At the ML-r²SCAN+rVV10 level, the cesium actinium tin sulfide CsAcSnS4 [P2_1/m, no. 11] shows an electron band mass of 0.8 m_e.
At the ML-DFT (PBEsol) level, the (21-31) surface of Pd3Ga3SbSi2O14 [P321] shows an E_surf of 1.1 J/m^2.